monoclinic Ta2Fe3Sb2 (space group #12); ML-DFT-r2SCAN; Pugh's ratio B/G 2.21
Er3Ge3Ga8 (space group Immm); ML-DFT-r2SCAN; Pugh's ratio B/G 2.42
rhombohedral GaB7O12 (space group #148); ML-DFT-r2SCAN; Pugh's ratio B/G 1.117
orthorhombic BaNi2Bi (space group #59); ML-r2SCAN+rVV10; Pugh's ratio B/G 2.67
orthorhombic V2Se3F (space group #63); ML-r2SCAN+U; Pugh's ratio B/G 1.85
YZr2Ga4 (space group I4/mmm); ML-DFT-r2SCAN; Pugh's ratio B/G 1.76
monoclinic KAg(NO3)2 (potassium silver nitrate) (space group #14); ML-DFT-r2SCAN; Pugh's ratio B/G 2.82
La4Ni3Ga (space group Pmm2); ML-DFT-r2SCAN; Pugh's ratio B/G 4.36
NbFe2Si6 (space group C222); ML-DFT-r2SCAN; Pugh's ratio B/G 1.30
tetragonal Dy6AgW (space group #139); ML-DFT-r2SCAN; Pugh's ratio B/G 1.88
tetragonal Ta5Ag4Ni (space group #123); ML-DFT-r2SCAN; Pugh's ratio B/G 2.92
triclinic MoTe4Br (space group #2); ML-r2SCAN+rVV10; Pugh's ratio B/G 2.02
NbCrPd6 (space group P4/mmm); ML-DFT-r2SCAN; Pugh's ratio B/G 2.26
Hf3Zr3ZnP2 (space group P-62m); ML-DFT-r2SCAN; Pugh's ratio B/G 1.65
tetragonal LiSr2GaSe4 (space group #121); ML-r2SCAN+rVV10; Pugh's ratio B/G 1.74
ScFe2CoC (space group P4/mmm); ML-DFT-r2SCAN; Pugh's ratio B/G 1.92
Pb2TaF6 (space group C2/m); ML-r2SCAN+rVV10; Pugh's ratio B/G 3.27
rhombohedral Ba3Al2Ag7 (space group #166); ML-DFT-r2SCAN; Pugh's ratio B/G 3.38
tetragonal La4TaAl2InRh4 (space group #111); ML-DFT-r2SCAN; Pugh's ratio B/G 4.08
monoclinic C6H8MnO4 (space group #15); ML-r2SCAN+rVV10; Pugh's ratio B/G 2.26
monoclinic La3Zn3Ga8 (space group #12); ML-DFT-r2SCAN; Pugh's ratio B/G 1.71
monoclinic TlPbO(AsO4) (space group #15); ML-DFT-r2SCAN; Pugh's ratio B/G 2.72
cubic Fe13Pd3 (space group #221); ML-DFT-r2SCAN; Pugh's ratio B/G 2.84
monoclinic Y4SbAsTe2 (space group #10); ML-r2SCAN+rVV10; Pugh's ratio B/G 1.64